Calculated results with some random noise added

* α-Al2O3, nearest-neighbour configuration of the O monovacancy and one Hf atom in place of a host Al atom: approximate HSE06 -2/-3 ionization level above the VBM 7.97 eV
* diamond cubic Si (Fd-3m), empty Si lattice site paired with a single Ge atom replacing Si at nearest-neighbour distance: approximate HSE06 (remark: the host may rearrange around Ge_Si–v_Si(-2)) ε(-1/-2) above the valence band maximum 1.15 eV
* ferroelectric orthorhombic HfO2, Mg on Hf's site next to a vacancy of O: approximate HSE06 transition level above valence band (-2/-4) 5.5 eV